Learned estimates of DFT results for materials that may not exist.

With ML-r²SCAN+rVV10 with HSE06 band edges, we obtain for Tl(0001) on CaO(001) (rock salt structure) an n-SBH of 2.7 eV.
Calculations on the dirhodium phosphide/silicon(111) interface with ML-r²SCAN with HSE06 band edges (remark: this method failed a lab check) yield an n-SBH of 0.5 eV.
With ML-r²SCAN with HSE06's shift, we obtain for non-crystalline (La2O3)0.757(Al2O3)0.112(HfO2)0.131 (remark: a learned potential made the glass; this method failed a lab check) a predicted E_Tauc of 5.1 eV.
Calculations on a (001)-oriented InPd8Te2 surface in C2/m, #12 with ML-DFT (r2SCAN) yield an electron work function of 4.6 eV.
Calculations on Mg on Cu's site in Cu2ZnSnS4 in I-4 with ML-hybrid DFT (HSE06) (remark: further charges may be stable) yield a (0/+) thermodynamic transition level above the valence band edge of 1.3 eV.
With ML-DFT (r2SCAN), we obtain for TiPdIrZn in F-43m an enthalpy of formation of -0.7 eV per atom.
With ML-r²SCAN with hybrid band edges, we obtain for an amorphous Hf0.8P0.2O2.1/4H-SiC gate stack (remark: a learned potential made the glass; this method failed a lab check) an E_c(Hf0.8P0.2O2.1) - E_c(4H-SiC) of 1.5 eV.
With ML-DFT (r2SCAN), we obtain for Si7Ni9Ge3N in P-43m, #215 a predicted band gap E_g of 0.0 eV.
With ML-r²SCAN+rVV10, we obtain for a neutral indium vacancy in InTlGeSe3 in P21/m, #11 (In-rich conditions) a defect formation energy of 2.6 eV.
With ML-DFT (r2SCAN), we obtain for the (103) surface of ThFe2Sn2 in I4/mmm an electron work function of 4.1 eV.
With ML-r²SCAN+rVV10, we obtain for Bi6Ga3Rb4K2Cs3 in P-1, #2 an enthalpy of formation of -0.5 eV per atom.
With ML-DFT (r2SCAN), we obtain for the europium disilicide/indium phosphide (001) interface an interfacial energy of -0.3 J/m^2.
Calculations on SrLaAl5Cu6 in P-6m2 with ML-DFT (r2SCAN) yield an enthalpy of formation of -0.3 eV per atom.
With ML-DFT (r2SCAN), we obtain for a (011)-oriented ZrScY2O5N surface in P1, #1 an IP of 4.7 eV.
With ML-r²SCAN+rVV10, we obtain for amorphous Pb83Si12Sr5 oxide (remark: a learned potential made the glass) a gravimetric density of 7.5 g cm⁻³.
Calculations on amorphous Sb58Se29S13 with ML-r²SCAN with HSE06's shift (remark: a learned potential made the glass; this method failed a lab check) yield a predicted E_Tauc of 0.6 eV.
With ML-r²SCAN+U, we obtain for CrAg3Ir2F12 in Cm a hole effective mass of 7 m₀.
Calculations on WCuPb2O6 in P21/c, #14 with ML-DFT (r2SCAN) yield a static relative permittivity of 66.
With ML-DFT (r2SCAN), we obtain for SnZn in P63/mmc, #194 a bulk resistivity at room temperature of 11 μΩ cm.
With ML-DFT (r2SCAN), we obtain for an amorphous SiO2/HfO2 stack with an oxide layer whose cations are 50% silver and 50% barium (remark: a learned potential made the glass; this method failed a lab check; the HfO2 is largely crystalline) a V_th shift of -1.22 V.
Calculations on C10H19I2N5O2 in P21, #4 with ML-r²SCAN+rVV10 yield an effective mass of electrons of 10 m₀.
With ML-DFT (r2SCAN), we obtain for Pt2VTi2 in R-3m, #166 a bulk modulus B of 184 GPa.
Calculations on non-crystalline Hf0.85Bi0.15O0.203N1.148 with ML-r²SCAN with HSE06's shift (remark: a learned potential made the glass; this method failed a lab check) yield a predicted E_Tauc of 2.6 eV.
With ML-DFT (r2SCAN), we obtain for a (110)-oriented Zn5Cu3Ba2 surface in Ibam, #72 an electron work function of 3.0 eV.